Estimates for ideal, clean interfaces

When NiAs(10-10) (P63/mmc) with a Mo3Ga(100) (Pm-3n) overlayer is calculated with surrogate r2SCAN+rVV10, the work of separation is 3.33 J/m². When K2Se(110) (Fm-3m) with a Mo2GaC(10-10) (P63/mmc) overlayer is calculated with surrogate r2SCAN+rVV10 (remark: this method failed a lab check: work of separation), the work of separation is 0.73 J/m². When AlSb(110) (F-43m) with an Ag3PS4(100) (Pmn21) overlayer is calculated with surrogate r2SCAN+rVV10, the work of separation is 0.85 J/m². When K2S(111) (Fm-3m) with a Ta2Si(112) (I4/mcm) overlayer is calculated with surrogate r2SCAN+rVV10 (remark: this method failed a lab check: work of separation), the work of separation is 1.24 J/m². We ran surrogate r2SCAN+rVV10 on the Sr-ended SrSnO3(010)/Pt3Sn(111) interface (remark: this method failed a lab check: a work of adhesion's change between two substrates) and found that its work of separation is 1.23 J/m². When PtSi(101) (Pnma) with a Tc(0001) (P63/mmc) overlayer is calculated with surrogate r2SCAN+rVV10, the work of separation is 3.78 J/m². When Cmcm SrSn(010) on P-1 CaGe2O5(010) is calculated with surrogate r2SCAN+rVV10 (remark: this method failed a lab check: work of separation), the work of separation is 0.76 J/m². We ran surrogate r2SCAN+rVV10 on NbTe4(100) (P4/mcc) with a Cr(100) (Im-3m) overlayer and found that its work of separation is 1.84 J/m². We ran surrogate r2SCAN+rVV10 on MgB7(001) (Imma) with an AlP(110) (F-43m) overlayer and found that its work of separation is 2.08 J/m². We ran surrogate r2SCAN+rVV10 on Pm-3m ZrRh3(111) on Pm-3m HoRh(111) and found that its work of separation is 3.61 J/m². When P-3m1 HfTe2(0001) on Fm-3m Ag(111) is calculated with surrogate r2SCAN+rVV10, the work of separation is 0.85 J/m². We ran surrogate r2SCAN+rVV10 on TaC(100) (Fm-3m) with a Co2B(101) (I4/mcm) overlayer and found that its work of separation is 3.49 J/m². We ran surrogate r2SCAN+rVV10 on P4/mmm FeNi(100) on P63/mmc Mg(0001) and found that its work of separation is 2.81 J/m². When Cu(100) (Fm-3m) with a Nb3Pt(111) (Pm-3n) overlayer is calculated with surrogate r2SCAN+rVV10, the work of separation is 3.53 J/m². We ran surrogate r2SCAN+rVV10 on Mo3B2(100) (P4/mbm) with a FeAl3Si2(100) (Pbcn) overlayer and found that its work of separation is 4.18 J/m². We ran surrogate r2SCAN+rVV10 on NbRh3(100) (Pm-3m) with an AuSn(0001) (P63/mmc) overlayer and found that its work of separation is 3.43 J/m². When P63/mmc Ti(10-11) on C2/m ZnV2O6(10-1) is calculated with surrogate r2SCAN+rVV10 (remark: this method failed a lab check: work of separation), the work of separation is 5.2 J/m². We ran surrogate r2SCAN+rVV10 on V2O5(001) (P21/m) with a NbAs(101) (I41md) overlayer (remark: this method failed a lab check: work of separation) and found that its work of separation is 2.54 J/m². When C2/m TaTe2(20-1) on P-3m1 Ta2C(01-11) is calculated with surrogate r2SCAN+rVV10, the work of separation is 1.38 J/m². We ran surrogate r2SCAN+rVV10 on I4/mmm Pt2Si(100) on P4/nmm ZrS(001) and found that its work of separation is 1.25 J/m². When Ta3B2(100) (P4/mbm) with an Ag(100) (Fm-3m) overlayer is calculated with surrogate r2SCAN+rVV10, the work of separation is 2.73 J/m². We ran surrogate r2SCAN+rVV10 on Cr2AlC(0001) (P63/mmc) with a Nb3Te(111) (Pm-3n) overlayer and found that its work of separation is 4.04 J/m². When V2MoO8(010) (Cmm2) with a Cu(111) (Fm-3m) overlayer is calculated with surrogate r2SCAN+rVV10 (remark: this method failed a lab check: work of separation), the work of separation is 1.42 J/m². We ran surrogate r2SCAN+rVV10 on the ThO2(110)/Cd(0001) interface (remark: this method failed a lab check: a work of adhesion's change between two substrates) and found that its work of separation is 0.68 J/m². When Nb2C(100) (Pnma) with a Ni3Sn4(100) (C2/m) overlayer is calculated with surrogate r2SCAN+rVV10, the work of separation is 4.14 J/m². When MgAl2Se4(0001) (R-3m) with a Ni2Si(100) (Pnma) overlayer is calculated with surrogate r2SCAN+rVV10 (remark: this method failed a lab check: work of separation), the work of separation is 1.22 J/m². When CsCuO(100) (Cmcm) with a Ba2ZrS4(001) (I4/mmm) overlayer is calculated with surrogate r2SCAN+rVV10, the work of separation is 0.57 J/m². We ran surrogate r2SCAN+rVV10 on ZnGa2O4(100) (Fd-3m) with an YSe(100) (Fm-3m) overlayer (remark: this method failed a lab check: work of separation) and found that its work of separation is 2.81 J/m². We ran surrogate r2SCAN+rVV10 on Ag3PS4(100) (Pmn21) with a LuNbO4(110) (C2/c) overlayer and found that its work of separation is 0.66 J/m². When YIr2(110) (Fd-3m) with a LaMg3(110) (Fm-3m) overlayer is calculated with surrogate r2SCAN+rVV10, the work of separation is 3.41 J/m². We ran surrogate r2SCAN+rVV10 on MoGe2(100) (Pnma) with an YGa2(0001) (P6/mmm) overlayer and found that its work of separation is 3.2 J/m². When K2Te(111) (Fm-3m) with a CsF(100) (Fm-3m) overlayer is calculated with surrogate r2SCAN+rVV10, the work of separation is 0.21 J/m².